Estimated by a model fitted to DFT

ML-r2SCAN+rVV10 predicts that iron rhodium (100) [Pm3̄m]/Cr₅B₃ (112) [I4/mcm] has an ideal work of separation of 5.4 J/m^2.

ML-r2SCAN+rVV10 gives R3m GeTe(11-20) on P42/nmc HfO2(001) an ideal work of separation of 0.4 J/m^2.

ML-r2SCAN+rVV10 predicts that nickel subsulfide (101̄1) [R32]/ruthenium dioxide (110) [P4₂/mnm] has an ideal work of separation of 1.3 J/m^2.

ML-r2SCAN+rVV10 gives Y(0001) on V2C(111) (ζ-Fe2N structure) (remark: this method has passed no lab check, and failed one on pairs that react) an ideal work of separation of 3.3 J/m^2.

ML-r2SCAN+rVV10 predicts that R-3m AgScO2(01-12) on P42/mnm NiF2(110) has an ideal work of separation of 1.5 J/m^2.

ML-r2SCAN+rVV10 gives YNi₂ (100) [Fd3̄m]/cobalt (110) [Fm3̄m] an ideal work of separation of 3.6 J/m^2.

ML-r2SCAN+rVV10 gives Cr₅B₃ (001) [I4/mcm]/Ru₅Si₃ (010) [Pbam] an ideal work of separation of 5.6 J/m^2.

ML-r2SCAN+rVV10 predicts that Fddd TiSi2(111) on P6/mmm VB2(10-12) has an ideal work of separation of 3.4 J/m^2.

ML-r2SCAN+rVV10 predicts that Pnma YScO3(001) on P-43m Cu3TaSe4(110) has an ideal work of separation of 1 J/m^2.

ML-r2SCAN+rVV10 predicts that technetium (101̄0) [P6₃/mmc]/tantalum dioxide (110) [P4₂/mnm] has an ideal work of separation of 2.4 J/m^2.

ML-r2SCAN+rVV10 predicts that NdZn (100) [Pm3̄m]/magnesium pyrovanadate (001) [P1̄] (remark: this method failed a lab check: work of separation) has an ideal work of separation of 1.7 J/m^2.

ML-r2SCAN+rVV10 gives Fm-3m Pt(111) on Fm-3m Ar(110) (remark: this method failed a lab check: work of separation) an ideal work of separation of 0.2 J/m^2.

ML-r2SCAN+rVV10 gives cobalt monogermanide (001) [C2/m]/Pt₆Si₅ (001) [P2₁/m] an ideal work of separation of 3.1 J/m^2.

ML-r2SCAN+rVV10 gives Ba₂NF (011̄2) [R3̄m]/lanthanum oxysulfide (0001) [P3̄m1] an ideal work of separation of 0.3 J/m^2.

ML-r2SCAN+rVV10 gives titanium aluminide (101) [P4/mmm]/cadmium diphosphide (100) [Pna2₁] (remark: this method failed a lab check: work of separation) an ideal work of separation of 1.8 J/m^2.

ML-r2SCAN+rVV10 gives Pt₃Si (110) [C2/m]/erbium (0001) [P6₃/mmc] an ideal work of separation of 4.5 J/m^2.